# Properties predicted by machine learning for known or invented materials

ML-r2SCAN+rVV10 run on Bi4PoTe4Se in P2/m, neutral Se vacancy, Se-rich finished: formation energy = 2.10 eV